crystal; space group; theory; imaginary part of the interband dielectric function at 1 eV
barium cobalt phosphide (BaCoP₂); Cmcm, No. 63; ML-r2SCAN meta-GGA; 17.1
Nd₄Bi₄O₃S₈F; I4̄2m, No. 121; ML-r2SCAN+rVV10; 1.46
Sc₄ZnGeC₂; P6̄m2, No. 187; ML-r2SCAN meta-GGA; 20.2
YCoBC; P4/nmm, No. 129; ML-r2SCAN meta-GGA; 27.4
YAl₆Zn₆GaPt₂; C2, No. 5; ML-r2SCAN meta-GGA; 50.6
MnPt₃Al₂ intermetallic; Cmmm, No. 65; ML-r2SCAN meta-GGA; 37.1
MgRhZn intermetallic; Imma, No. 74; ML-r2SCAN meta-GGA; 28.6
gold silicide (Au₃Si); C2/m, No. 12; ML-r2SCAN meta-GGA; 46.2
Ba₃Zn₂In₇ intermetallic; Cmmm, No. 65; ML-r2SCAN meta-GGA; 39.8
Al11GaFe8; R3m; ML-r2SCAN meta-GGA; 34.7
ZrTi₂Al intermetallic; P2/m, No. 10; ML-r2SCAN meta-GGA; 42.3
Pd₅Ni₇ intermetallic; C222, No. 21; ML-r2SCAN meta-GGA; 44.8
Y₂MgIr₄Ga₃ intermetallic; P4̄m2, No. 115; ML-r2SCAN meta-GGA; 29.5
Y₂Ga₈Ni₂Ag₃Pd₇; I4̄, No. 82; ML-r2SCAN meta-GGA; 38.3
LaAu2InGa; P4/nmm; ML-r2SCAN meta-GGA; 26.0
Ca₁₀Sb₄N₃; I4/mmm, No. 139; ML-r2SCAN meta-GGA; 4.51